Rough figures, taken from calculations and perturbed at random

approximate HSE06 hybrid DFT gives beryllium hopping between interstitial positions in bulk 2H-S2W (charge state +2) a migration energy for two-dimensional diffusion in the (0 0 1) plane of 0.89 eV.